ML-r2SCAN+rVV10 shifted to the HSE06 gap gives C9H10BrNO2 (P-1) a refractive index at long wavelengths of 1.78.
ML-r2SCAN shifted to the HSE06 gap predicts that triclinic Sr<sub>2</sub>Co<sub>2</sub>O<sub>6</sub>(O<sub>2</sub>) (P-1) has a refractive index at long wavelengths of 2.16.